These calculated values have been blurred a little, so none is exact

When a chlorine atom occupying a selenium lattice site next to a chlorine atom occupying a selenium lattice site in 2H-tungsten diselenide (P63/mmc, hexagonal) is calculated with approximate HSE06 (remark: Cl_Se–Cl_Se(+2) has its parts in two layers), the transition level above valence band (+2/0) is 0.71 eV.

We ran approximate HSE06 on La on Al's site next to Ti on Al's site in α-Al2O3 (R-3c) and found that its transition level above valence band (0/-1) is 6.17 eV.

We ran approximate HSE06 on a sodium atom occupying a copper lattice site next to a magnesium atom occupying a copper lattice site in cuprite (cuprous oxide) (remark: the host may rearrange around Mg_Cu–Na_Cu(-1)) and found that its transition level above valence band (+1/-1) is 1.6 eV.

We ran approximate HSE06 on an interstitial fluorine atom next to a scandium atom occupying a hafnium lattice site in monoclinic hafnium oxide (remark: Sc_Hf–F_i(0) can rearrange into a lower defect; the host may rearrange around Sc_Hf–F_i(0); the host may rearrange around Sc_Hf–F_i(-1); Sc_Hf–F_i can rearrange into a lower defect) and found that its transition level above valence band (0/-1) is 0.97 eV.

When Li on Al's site next to S on N's site in wurtzite AlN (P63mc) is calculated with approximate HSE06, the transition level above valence band (0/-1) is 1.42 eV.

We ran approximate HSE06 on an interstitial hydrogen atom next to a silicon vacancy in beta-silicon nitride (remark: the host may rearrange around v_Si–H_i(0); the host may rearrange around v_Si–H_i(-1)) and found that its transition level above valence band (0/-1) is 0.76 eV.

When a titanium atom occupying a zirconium lattice site next to a lanthanum atom occupying a zirconium lattice site in baddeleyite (zirconia) is calculated with approximate HSE06 (remark: the host may rearrange around La_Zr–Ti_Zr(+1)), the transition level above valence band (+1/0) is 0.52 eV.

When F on O's site next to W on In's site in InGaZnO4 (P2/m) (an ordered alloy) is calculated with approximate HSE06 (remark: F_O–W_In(+4) may not be converged), the transition level above valence band (+4/+3) is 1.79 eV.

When an yttrium vacancy next to a calcium atom occupying an yttrium lattice site in cubic yttrium oxide (Ia-3, cubic) is calculated with approximate HSE06 (remark: the host may rearrange around Ca_Y–v_Y(-1)), the transition level above valence band (-1/-3) is 2.2 eV.

When a magnesium vacancy next to a scandium atom occupying a magnesium lattice site in rock-salt magnesium oxide is calculated with approximate HSE06, the transition level above valence band (+1/0) is 1.14 eV.

When a carbon interstitial next to substitutional aluminum in cubic carbon (C) (Fd-3m, cubic) is calculated with approximate HSE06 (remark: the host may rearrange around Al_C–C_i(-3)), the transition level above valence band (-2/-3) is 4.43 eV.

We ran approximate HSE06 on an oxygen vacancy next to a carbon atom occupying an oxygen lattice site in low quartz (silica) (remark: C_O–v_O(+2) has rearranged away from the named sites; the host may rearrange around C_O–v_O(+2); a lower state of C_O–v_O(+2) may be missing; C_O–v_O(+2) may not be converged; C_O–v_O(+1) has rearranged away from the named sites) and found that its transition level above valence band (+2/+1) is 1.11 eV.

We ran approximate HSE06 on a beryllium atom occupying a gallium lattice site next to an arsenic atom occupying a nitrogen lattice site in wurtzite gallium nitride (P63mc, hexagonal) (remark: As_N–Be_Ga can rearrange into a lower defect) and found that its transition level above valence band (0/-1) is 1.34 eV.

When a gallium atom occupying an indium lattice site in bixbyite indium oxide is calculated with approximate HSE06, the transition level above valence band (+1/0) is 0.16 eV.

We ran approximate HSE06 on C on Si's site next to O on C's site in 3C-SiC (F-43m) (remark: at or just beyond a band edge in HSE06) and found that its transition level above valence band (+1/0) is 2.83 eV.

When an interstitial hydrogen atom next to an oxygen vacancy in monoclinic HZO (HfZrO4) (Pc, monoclinic) (ordered alloy structure) is calculated with approximate HSE06 (remark: the atom fills the vacancy), the transition level above valence band (+1/-1) is 5.19 eV.